Machine-learning estimates, not calculations

compound; space group; case; theory; migration barrier [eV]
HfO2; P21/c; N migration by the interstitial mechanism, monoclinic, charge +3; ML-predicted r²SCAN; 1.86